# Machine-learning estimates

[ML-r2SCAN] Y4PdAl3 in Pm: formation energy = -0.58 eV/atom
[ML-r2SCAN] orthorhombic Ba2SiO4 (dibarium silicate) in Fddd (remark: without LO-TO splitting): highest zone-center phonon = 906 cm-1
[ML-r2SCAN] Ti2AlC deposited on CdZnTe2(001): interface energy = -0.16 J/m²
[ML-r²SCAN+rVV10] hexagonal V3S4 (trivanadium tetrasulfide) in P63/m: predicted band gap = 0.05 eV